crystal; symmetry; theory; result
PuCeSr2O6; P2_1/c, #14; ML-r²SCAN+U; effective mass of holes 6 m₀
Cs2KNb2BiF11; P-1; ML-r2SCAN; effective mass of holes 15 m₀
Tl4Sr2Ge3I6; Cm, #8; ML-r²SCAN+rVV10; effective mass of holes 0.24 m₀
MgSrSi20C4; Pnma, #62; ML-r2SCAN; effective mass of holes 0.5 m₀
RbGeBiTe3; P21/c; ML-r²SCAN+rVV10; effective mass of holes 1.1 m₀
HfRbCsS3; P1, #1; ML-r2SCAN; effective mass of holes 1.8 m₀
Cs3AcGd2S6; Imm2; ML-r²SCAN+rVV10; effective mass of holes 1.3 m₀
SnRb5As3; Pnma, #62; ML-r²SCAN+rVV10; effective mass of holes 3.2 m₀
Li6Pb3SeS2O18; Pnn2; ML-r2SCAN; effective mass of holes 3.2 m₀
La5H18C5O4; P-1, #2; ML-r²SCAN+rVV10; effective mass of holes 5 m₀
tristrontium magnesium disilicate; P-6, #174; ML-r²SCAN+rVV10; effective mass of holes 5 m₀
In2Ba3N4; Pnnm, #58; ML-r²SCAN+rVV10; effective mass of holes 1.5 m₀
Mg2BeGe3O9; R-3; ML-r2SCAN; effective mass of holes 5 m₀
YHP2O7; P2_1/c, #14; ML-r²SCAN+U; effective mass of holes 12 m₀
CrGaAg2O4; P2/m, #10; ML-r²SCAN+U; effective mass of holes 1.8 m₀
Mn2Co2BaO8; C2/m, #12; ML-r²SCAN+U; effective mass of holes 4 m₀
RhAcO3; Pnma, #62; ML-r2SCAN; effective mass of holes 2.1 m₀
KRaAsS3; C2/m, #12; ML-r²SCAN+rVV10; effective mass of holes 2.6 m₀
Al7GaLa8O24; Pm-3m, #221; ML-r2SCAN; effective mass of holes 1.6 m₀
Al3YCaO7; Cmm2, #35; ML-r²SCAN, averaged at 300 K, over all directions; average hole effective mass 4 m₀
ScAgPoSe; P6_3mc, #186; ML-r²SCAN+rVV10; effective mass of holes 0.4 m₀
C14H13N5O5S; P-1, #2; ML-r²SCAN+rVV10; effective mass of holes 10 m₀
K4BaNa4Ca3Mg4I24; Cc; ML-r2SCAN; effective mass of holes 5 m₀
alpha-sodium alanate; -; ML-r2SCAN; effective mass of holes 2.2 m₀
germanium monosulfide; Cmc2_1, #36; ML-r²SCAN+rVV10; effective mass of holes 0.6 m₀
CdGaAsS; I212121; ML-r2SCAN; effective mass of holes 0.4 m₀
BiNaSeS; C2/m, #12; ML-r²SCAN+rVV10; effective mass of holes 0.8 m₀
SnAc2Br2; R-3m, #166; ML-r²SCAN+rVV10; effective mass of holes 1.5 m₀
C13H14BrNO4; C2, #5; ML-r²SCAN+rVV10; effective mass of holes 10 m₀
PuHgAs2O8; C2/m, #12; ML-r2SCAN; effective mass of holes 7 m₀
Pd8FeIn7Na8O32; I4/mcm, #140; ML-r2SCAN; effective mass of holes 5 m₀
Ga2FeSbO6; C2/c, #15; ML-r²SCAN+U; effective mass of holes 9 m₀